| crystal | method | remark | formation energy [eV/atom] |
|---|---|---|---|
| a-Ge14Si4Sb58Se24 | ML-r2SCAN+D3 | a learned potential made the glass | -0.02 |
| amorphous As52Al8Se40 | ML-r2SCAN+D3 | a learned potential made the glass | -0.12 |
| amorphous La71Sb29 oxynitride with 30% N | ML-DFT (r2SCAN) | a learned potential made the glass | -2.37 |
| a-Sn13Ge8As42Te37 | ML-r2SCAN+D3 | a learned potential made the glass | 0.04 |
| amorphous Sb85La15 oxynitride with 19% N | ML-DFT (r2SCAN) | a learned potential made the glass | -1.69 |
| a-Si0.54Al0.46O0.885N0.59 | ML-DFT (r2SCAN) | a learned potential made the glass | -2.18 |
| amorphous Si36Ta34La30 oxide | ML-DFT (r2SCAN) | a learned potential made the glass | -3.20 |
| amorphous Y43Ti31Si26 oxide | ML-DFT (r2SCAN) | a learned potential made the glass | -3.35 |
| a-As41Te59 | ML-r2SCAN+D3 | a learned potential made the glass | 0.12 |
| a-Ge7As29Te55Se9 | ML-r2SCAN+D3 | a learned potential made the glass | 0.08 |
| a-Ge22As9S69 | ML-r2SCAN+D3 | a learned potential made the glass | -0.20 |
| a-Si0.59Y0.31Sc0.1O1.24N0.37 | ML-DFT (r2SCAN) | a learned potential made the glass | -2.80 |
| amorphous Ta48Sb39Y13 oxide | ML-DFT (r2SCAN) | a learned potential made the glass | -2.56 |
| amorphous Sb15As8Te77 | ML-r2SCAN+D3 | a learned potential made the glass | 0.07 |
| a-Si0.66Mg0.24Ti0.1O1.091N0.446 | ML-DFT (r2SCAN) | a learned potential made the glass | -2.34 |
| amorphous Si25Ge16Te26Se33 | ML-r2SCAN+D3 | a learned potential made the glass | -0.13 |